Compound, Space group, Method, Highest plasma frequency ωp in any direction [eV]
CuVRhPt, Pmmm, ML-r2SCAN, 4.89
YbRh3B2, P6/mmm, ML-r2SCAN, 4.45
Cr2Ti3O8, C2/m, ML-r2SCAN, 1.53
Y5Ga4Cu3Ni3Ru2, "Pm, monoclinic", ML-r2SCAN, 3.55
Mg-V-Ni-Bi compound Mg2VNi3Bi6, "P4/nmm, tetragonal", ML-r2SCAN+rVV10, 4.31
TmPd2Si (thulium palladium silicide), "Pnma, orthorhombic", ML-r2SCAN, 3.13
LaY3Al6Ni16Pt18, R-3, ML-r2SCAN, 2.49
SbSn2P, R3m, ML-r2SCAN+rVV10, 5.44
Mg-Ga-Sn compound MgGa2Sn, "P4/mmm, tetragonal", ML-r2SCAN, 9.62
Nd2Be4Fe4Si8C, "C2, monoclinic", ML-r2SCAN, 1.24
Ru-Co-Al compound RuCo6Al5, "Cmmm, orthorhombic", ML-r2SCAN, 3.37
BaCa3Si4, P4/mbm, ML-r2SCAN, 2.63
SrY6Mg23, Amm2, ML-r2SCAN, 2.82
Y-Pt-Fe compound Y3Pt3Fe2, "Cmcm, orthorhombic", ML-r2SCAN, 2.75
Mn-Ni-Rh compound MnNi2Rh, "P4/mmm, tetragonal", ML-r2SCAN, 5.61
Sc-V-Ag-Pt compound Sc3V3AgPt8, "P-31m, trigonal", ML-r2SCAN, 2.77
Ba2Pd3Se5 (barium palladium selenide), "Ibam, orthorhombic", ML-r2SCAN, 1.92
Ga-Cu-Pd compound Ga5Cu2Pd3, "P1, triclinic", ML-r2SCAN, 5.06
MoNbB4 (molybdenum niobium boride), "P6/mmm, hexagonal", ML-r2SCAN, 7.86
Ba-Pd-Ag compound Ba3Pd4Ag2, "C2/m, monoclinic", ML-r2SCAN, 3.41
Sr4Cu2Sb3, C2/m, ML-r2SCAN, 2.53
Y5Fe2In, I4/mcm, ML-r2SCAN, 1.95
Ni2CuSb (nickel copper antimonide), "I4/mmm, tetragonal", ML-r2SCAN, 7.01
Mn2TaNb2Se6 (manganese tantalum niobium selenide), "Pmmn, orthorhombic", ML-r2SCAN+rVV10, 2.07
Au-Ba-In compound Au4Ba2In, "R-3m, rhombohedral", ML-r2SCAN, 3.52
Pt-W compound Pt3W, "R-3m, rhombohedral", ML-r2SCAN, 7.18
V-Zn-Au compound VZnAu4, "Pmmm, orthorhombic", ML-r2SCAN, 4.34
LaCo9Si4, C2/m, ML-r2SCAN, 2.69
SnPt2, Cmcm, ML-r2SCAN, 6.07
Sr3Al9AgS (strontium aluminum silver sulfide), "P4/nbm, tetragonal", ML-r2SCAN, 4.21
Ca-La-Zr-Ru compound CaLa2ZrRu, "P4/mmm, tetragonal", ML-r2SCAN, 3.30
LaTiTe3 (lanthanum titanium telluride), "C2/m, monoclinic", ML-r2SCAN+rVV10, 1.23